- SmCr4Al8 (I4/mmm): ML-DFT (r2SCAN) formation energy -0.3 eV/atom
- Cd2ZnSe3 (Imm2, no. 44), point defect In_{Cd}: ML-r2SCAN+rVV10 with HSE06 band edges (remark: further charges may be stable) transition level above valence band (+1/0) 1.7 eV
- AgMg2InSe4 (Cm), Zn on In's site, in the growth that favours it most: ML-r2SCAN+rVV10 with HSE06 band edges (remark: further charges may be stable) formation energy with Fermi level in mid gap 0.4 eV
- RbHf4S8 (R-3m, no. 166), neutral point defect Va_{S}, S-rich growth conditions: ML-r2SCAN+rVV10 formation energy 4.4 eV
- Ba4MnSb3Se12 (Im-3m, no. 229): ML-r2SCAN+U (remark: without LO-TO splitting) highest zone-center phonon 222 cm-1
- Ba3AlO4F (I4/mcm, no. 140): ML-DFT (r2SCAN) electron effective mass 1.2 m_e
- Lu2Hf2O7 (Fd-3m, no. 227): ML-r2SCAN+rVV10 shear modulus 105 GPa
- BaV2O6 (Pbam, no. 55), (110)-oriented surface, from the bulk band edges: ML-DFT (r2SCAN) ionization potential 6.5 eV
- Ga2AsP(001) covered by MoRh3: ML-DFT (r2SCAN) interface energy 0.5 J/m²
- LaInTi2Sb2O12 (P312): ML-TASK estimated band gap 3.9 eV
- Ba4SrHf5O15 (R-3m): ML-hybrid DFT (HSE06) estimated band gap 5.3 eV
- Mg4SnB2 (P-3m1, no. 164), (0001)-oriented surface: an ML model of the study of adsorption in HSE06 (starting from r2SCAN's structures) adsorption energy of F by HSE06 -2.2 eV
- Sc6Cu5Ag (Cmmm, no. 65): ML-DFT (r2SCAN) estimated band gap 0.0 eV
- CeCu2Ge2 (I4/mmm, no. 139): ML-DFT (r2SCAN) estimated band gap 0.0 eV
- YAl2In (P63/mmc, no. 194), (11-21)-oriented surface: ML-DFT (r2SCAN) work function 4.0 eV
- BaTiO3/PbHfO3 heterostructure, coherently strained to (001)-oriented KTaO3: an ML model of a dielectric-dependent hybrid with spin–orbit coupling (remark: this method failed a lab check) hole barrier from the first layer into the second -0.5 eV
- H12C14N3O3F (P-1): ML-r2SCAN+rVV10 formation energy -0.2 eV/atom
- Al2VSe9 (P21/m, no. 11), (20-1)-oriented surface: ML-r2SCAN+rVV10 work function 5.3 eV
- 3C-SiC(001) covered by MgIr2: ML-r2SCAN with HSE06 band edges (remark: this method failed a lab check) electron barrier 0.6 eV
- PdAuAl4 (P4/mmm, no. 123): ML-DFT (r2SCAN) estimated band gap 0.0 eV
- K2CdGeTe2Se2 (P21), (10-4) surface: ML-DFT (r2SCAN) adsorption energy of CH3 by r2SCAN 1.3 eV
- V5Al3 (I4/mcm), Al and V on each other's sites, charge: 0: ML-DFT (r2SCAN) energy to exchange two nearby atoms 0.7 eV
- Mg2Ge3O8 (R-3m), (0001) surface, from the bulk band edges: ML-DFT (r2SCAN) ionization potential 5.6 eV
- CaMg3S4 (I-42m, no. 121), (101)-oriented surface, from the bulk band edges: ML-r2SCAN+rVV10 ionization potential 6.0 eV